ML-r²SCAN+rVV10 with HSE06 band edges predicts that a trigonal GeO2 (10-11)/cubic HfO2 (110) stack has a hole barrier from GeO2 into HfO2 of -1.04 eV.
ML-RPBE gives the (100) surface of ZnSbS in Pm a RPBE adsorption energy of H of 0.60 eV.
ML-r²SCAN+rVV10 gives Zr–La–O–N glass (33.8 at.% Zr, 4.6 at.% La, 35.7 at.% O and 25.9 at.% N) (remark: a learned potential made the glass) an energy of formation ΔE_f of -2.80 eV/atom.
ML-r²SCAN+U predicts that the (001) surface of LaYMg2P2O10 in Fddd (from the bulk band edges) has a VBM depth below vacuum of 6.78 eV.
ML-r²SCAN+rVV10 with HSE06 band edges predicts that Li on Cd's site in CdSe in F-43m (remark: further charges may be stable) has a (0/1−) thermodynamic transition level above the valence band edge of 0.09 eV.
ML-r2SCAN gives a neutral O vacancy in BaRhO3 in P63/mmc (O-rich) an energy of formation of 2.35 eV.
ML-r2SCAN gives crystalline Ta on top of HfSiO4, with 4.5 O/nm² at the interface (remark: a learned potential made the glass) an unrelaxed work of adhesion of 1.71 J/m².
ML-r²SCAN+rVV10 predicts that InGeAsSe glass (atomic ratio In:Ge:As:Se = 12:35:6:47) (remark: a learned potential made the glass) has a density of 5.06 g/cc.